Surrogate-model predictions

| crystal | case | functional | energy lowering upon pairing, Ti_Hf(0) + Cu_i(+3) → Ti_Hf–Cu_i(+3) [eV] |
|---|---|---|---|
| baddeleyite-type HfO2 | Ti_Hf-Cu_i pair | estimated HSE06 | 0.52 |